{"compound": "Hf2N2Au", "space_group": "P2_1/m", "method": "ML-DFT-r2SCAN", "stiffness coefficient c33 [GPa]": 314}
{"compound": "Sr3ScSn2O9", "space_group": "P-3m1", "method": "ML-DFT-r2SCAN", "stiffness coefficient c33 [GPa]": 262}
{"compound": "CaPd4Si2", "space_group": "P42/mnm", "method": "ML-DFT-r2SCAN", "stiffness coefficient c33 [GPa]": 197}
{"compound": "LaNi2RuSc4", "space_group": "R-3m", "method": "ML-DFT-r2SCAN", "stiffness coefficient c33 [GPa]": 99}
{"compound": "Ca15Mg7Ga2Ni7Pd2", "space_group": "Cm", "method": "ML-DFT-r2SCAN", "stiffness coefficient c33 [GPa]": 57}
{"compound": "BaAu3Al2", "space_group": "Pnma", "method": "ML-DFT-r2SCAN", "stiffness coefficient c33 [GPa]": 119}
{"compound": "Ca8Se3Cl6O11", "space_group": "P-1", "method": "ML-DFT-r2SCAN", "stiffness coefficient c33 [GPa]": 75}
{"compound": "Sc4AgAuO8", "space_group": "P6_3", "method": "ML-DFT-r2SCAN", "stiffness coefficient c33 [GPa]": 223}
{"compound": "Sr2P2Ga15", "space_group": "R-3m", "method": "ML-DFT-r2SCAN", "stiffness coefficient c33 [GPa]": 108}
{"compound": "Ca3RhIrPtSn3", "space_group": "P-6", "method": "ML-DFT-r2SCAN", "stiffness coefficient c33 [GPa]": 110}
{"compound": "BaCaRu2O6", "space_group": "C2/m", "method": "ML-DFT-r2SCAN", "stiffness coefficient c33 [GPa]": 176}
{"compound": "CeAgAs2", "space_group": "P4/nmm", "method": "ML-DFT-r2SCAN", "stiffness coefficient c33 [GPa]": 116}